1. K5MnZrNbO5F6 (space group P4): ML-PBEsol+U static dielectric constant ε0 35.7
2. rhombohedral AgRhO₂ (space group R3̄m, #166): ML-DFT (r2SCAN) static dielectric constant ε0 11.4
3. hexagonal ordered Ga₀.₅Al₀.₅Te₀.₅S₀.₅ (space group P6₃mc, #186): ML-DFT (r2SCAN) static dielectric constant ε0 8.9
4. orthorhombic SrSi(BO₃)₂ (space group Pmc2₁, #26): ML-hybrid DFT (HSE06) static dielectric constant ε0 7.8
5. trigonal Sr₃Al₃Ge₂SbO₁₄ (space group P321, #150): ML-DFT (r2SCAN) static dielectric constant ε0 10.2
6. MgCr2F12 (space group P-1): ML-r²SCAN+U+rVV10 and HSE06 static dielectric constant ε0 5.43
7. orthorhombic Ca₂FeScO₅ (space group Ima2, #46): ML-r²SCAN+U, with HSE06's ε∞ static dielectric constant ε0 18.6
8. monoclinic Fe₃Ti₂O₈ (space group P2₁/c, #14): ML-r²SCAN+U and HSE06 static dielectric constant ε0 23.6
9. hexagonal Al₂TiO₅ (space group P6₃mc, #186): ML-DFT (r2SCAN) static dielectric constant ε0 16.0
10. orthorhombic CdFeAlO₄ (space group Imma, #74): ML-r²SCAN+U and HSE06 static dielectric constant ε0 12.7
11. Co3(BO3)(PO4) (space group Cm): ML-r²SCAN+U and HSE06 static dielectric constant ε0 7.3
12. Sb3CuSiSe7 (space group P63): ML-DFT (r2SCAN) static dielectric constant ε0 24.6
13. triclinic Cu₅O₉ (space group P1̄, #2): ML-r²SCAN+U, with HSE06's ε∞ static dielectric constant ε0 12.4
14. monoclinic Cs₃Ca₂US₆ (space group C2/m, #12): ML-DFT (r2SCAN) static dielectric constant ε0 10.7
15. Sr2SnSe2S2 (space group P21/m): ML-r²SCAN and r²SCAN+rVV10 static dielectric constant ε0 14.2
16. tetragonal ordered Mg₀.₂₅Hg₀.₇₅Ga₂Te₄ (space group I4̄, #82): ML-r²SCAN and r²SCAN+rVV10 static dielectric constant ε0 13.4